Machine-learning estimates, not calculations

| Crystal | Symmetry | Case | Functional | Remark | Result |
|---|---|---|---|---|---|
| bulk 2H-MoS2 | - | Ga substituting for Mo paired with O at a S site | ML-estimated HSE06 | - | complex binding energy, Ga_Mo(-2) + O_S(0) → Ga_Mo–O_S(-2) 0.25 eV |
| 3C-SiC | - | O on C's site next to interstitial Be | ML-estimated HSE06 | shallow levels aren't counted | +4/+2 level relative to the VBM 0.27 eV |
| zircon, ZrSiO4 | - | Sn-on-Si substitution immediately neighbouring Ti on the Zr sublattice | estimated HSE06 | shallow levels aren't counted | thermodynamic charge transition level (0/-1) from the valence band 3.93 eV |
| α-Al2O3 | R-3c | Be on Al's site next to Sn on Al's site | estimated HSE06 | shallow levels aren't counted | (+2/+1) level measured from the valence band maximum 0.48 eV |